Properties predicted by machine learning for materials that may not exist (not first-principles results)

When Si–Te–Se glass (3 at.% Si, 55 at.% Te and 42 at.% Se) is calculated with ML-r²SCAN (remark: a learned potential made the glass), the static k value is 25.0.
We ran ML-r²SCAN on Ge–Sb–Se glass (12 at.% Ge, 21 at.% Sb and 67 at.% Se) (remark: a learned potential made the glass) and found that its static k value is 16.1.
We ran ML-r²SCAN on HfSrYOx glass (Hf:Sr:Y = 54:37:9) (remark: a learned potential made the glass) and found that its static k value is 15.9.
We ran ML-r²SCAN on tin germanium oxide glass (Sn0.81Ge0.19O2) (remark: a learned potential made the glass) and found that its static k value is 13.8.
We ran ML-r²SCAN on LaZrSiYOx glass (La:Zr:Si:Y = 59:25:11:5) (remark: a learned potential made the glass) and found that its static k value is 22.7.
We ran ML-r²SCAN on amorphous Lu54La46 oxynitride with 13% N (remark: a learned potential made the glass) and found that its static k value is 21.2.
We ran ML-r²SCAN on Ge–Sb–Se glass (28 at.% Ge, 58 at.% Sb and 14 at.% Se) (remark: a learned potential made the glass) and found that its static k value is 35.6.
When TaTiGaOx glass (Ta:Ti:Ga = 50:32:18) is calculated with ML-r²SCAN (remark: a learned potential made the glass), the static k value is 19.1.
We ran ML-r²SCAN on HfSiMgAlOx glass (Hf:Si:Mg:Al = 74:11:8:7) (remark: a learned potential made the glass) and found that its static k value is 15.9.
When ZnWSiOx glass (Zn:W:Si = 45:34:21) is calculated with ML-r²SCAN (remark: a learned potential made the glass), the static k value is 9.3.
We ran ML-r²SCAN on amorphous Fe55Ta36Zr9 oxide (remark: a learned potential made the glass) and found that its static k value is 17.9.
We ran ML-r²SCAN on NbTiSiOx glass (Nb:Ti:Si = 51:29:20) (remark: a learned potential made the glass) and found that its static k value is 18.3.
We ran ML-r²SCAN on amorphous Si47B34Al12Li7 oxide (remark: a learned potential made the glass) and found that its static k value is 4.22.
We ran ML-r²SCAN on amorphous Al42Hf33La16Mg9 oxide (remark: a learned potential made the glass) and found that its static k value is 15.2.
When Si-B-Al-O-N glass (cation ratio Si:B:Al = 47:46:7, N/(N+O) = 0.47) is calculated with ML-r²SCAN (remark: a learned potential made the glass), the static k value is 5.27.
When Si-Ba-B-O-N glass (cation ratio Si:Ba:B = 42:41:17, N/(N+O) = 0.38) is calculated with ML-r²SCAN (remark: a learned potential made the glass), the static k value is 11.1.
When yttrium lutetium oxide glass (Y0.58Lu0.42O1.5) is calculated with ML-r²SCAN (remark: a learned potential made the glass), the static k value is 17.0.
We ran ML-r²SCAN on Ge–Sb–Te–S glass (26 at.% Ge, 31 at.% Sb, 19 at.% Te and 24 at.% S) (remark: a learned potential made the glass) and found that its static k value is 29.7.
When amorphous Zr55Ti24Ta15Al6 oxide is calculated with ML-r²SCAN (remark: a learned potential made the glass), the static k value is 23.0.
We ran ML-r²SCAN on amorphous Sb16Si19Se36Te29 (remark: a learned potential made the glass) and found that its static k value is 14.1.
When zinc gallium tin oxide glass (Ga/(Zn+Ga+Sn) = 0.19, Sn/(Zn+Ga+Sn) = 0.04) is calculated with ML-r²SCAN (remark: a learned potential made the glass), the static k value is 12.4.
We ran ML-r²SCAN on amorphous Y64Ti18Ta18 oxide (remark: a learned potential made the glass) and found that its static k value is 20.8.
When amorphous P53Si47 oxynitride with 48% N is calculated with ML-r²SCAN (remark: a learned potential made the glass), the static k value is 6.14.
When AlLaSrOx glass (Al:La:Sr = 58:23:19) is calculated with ML-r²SCAN (remark: a learned potential made the glass), the static k value is 12.9.